{"formula": "Mg₂Bi₃As₃O₁₄", "sg": "R3̄m", "xc": "ML-r²SCAN shifted to the HSE06 gap + spin-orbit coupling", "ideal solar cell efficiency for a 0.5 μm thick absorber with direct absorption only [%]": 0.4}
{"formula": "KCa₂PuCl₆ (potassium calcium plutonium chloride)", "sg": "R3", "xc": "ML-r²SCAN+rVV10 shifted to the HSE06 gap", "ideal solar cell efficiency for a 0.5 μm thick absorber with direct absorption only [%]": 0.8}